Values estimated by a neural network (not simulated directly)

ML-r2SCAN+rVV10 predicts that BiCu2Br6 (No. 12) has a magnetic moment of 0.04 μB per atom.
ML-DFT (r2SCAN) gives Sc2Al3Fe2Mo6 (No. 10) a stiffness matrix element C11 of 269 GPa.